formula; symmetry; system; theory; remark; result
SnS2; R-3m; Sb on S's site, in the growth that favours it most; ML-r²SCAN+rVV10 with HSE06 band edges; further charges may be stable; formation energy with the Fermi level at midgap 1.56 eV
melt-quenched amorphous La2O3-SnO2-HfO2 (molar ratio 30.7:35.3:34); -; -; ML-r²SCAN+rVV10; a learned potential made the glass; formation energy per atom -3.21 eV per atom
MgNi3O7; #148; -; ML-r²SCAN+U+rVV10; -; shear modulus of elasticity 55 GPa
Ca2Au3Ge3; P63/mcm; (21-30) surface; ML-r2SCAN; -; vacuum work function 3.85 eV
V2C/β-Ga2O3(001) interface; -; -; ML-r²SCAN with HSE06 band edges; this method failed a lab check; Schottky barrier Φn 0.07 eV
C4H6MnN6O3; #14; -; ML-r²SCAN+rVV10; -; hole effective mass 12.1 m₀
Rh2IrAs3(0001) surface; #166; -; ML-RPBE; -; S adsorption energy (RPBE) -0.09 eV
B10H23C19NO5; #2; -; ML-r2SCAN; without LO-TO splitting; ω_max(Γ) 3225 cm⁻¹
Gd2Cu2Cd; #127; -; ML-r2SCAN; -; bulk modulus 71 GPa
amorphous Si79Y21 oxide; -; -; ML-r²SCAN with HSE06's shift; "a learned potential made the glass; this method failed a lab check"; predicted optical gap E_opt from Tauc extrapolation 6.65 eV
a-Ta52P28Fe20; -; -; ML-r2SCAN; "a learned potential made the glass; the modulus is about 15% above a fully relaxed glass's"; modulus of elasticity 184 GPa
junction between PbHfO3 and K0.5Ag0.5TaO3, coherently strained to (001)-oriented SrTiO3; -; -; an ML model of a dielectric-dependent hybrid + spin-orbit coupling; this method failed a lab check; barrier height for holes going from the first layer to the second layer 0.68 eV